Estimates, from a fitted model

Each compound, then its ML-estimated lattice constant a [Å]
NdSiAu (F-43m), 4.407
rhombohedral In3Sb16 (#166), 4.623
tetragonal Ag2NaPO4 (#121), 5.714
In2AlRhO6 (R-3c), 5.525
cubic W0.2Zr0.8 (#229), 4.726
rhombohedral LaAl0.08Ga0.92H6 (#166), 5.890
cubic GaCu (#221), 3.677
hexagonal BiAuCe (#189), 5.849
cubic Pb0.8Sr0.2Se (#225), 6.33
cubic RhNi3La (#223), 4.981
hexagonal TbCo6Ge6 (#191), 5.293
TiFe1.01Ni0.99Al (Fm-3m), 5.851
cubic SnPdTe (#198), 6.55
tetragonal Co2RbAs2 (#139), 3.855
hexagonal NiHf6P2 (#189), 7.20
hexagonal Mo6Bi2Ni (#189), 7.61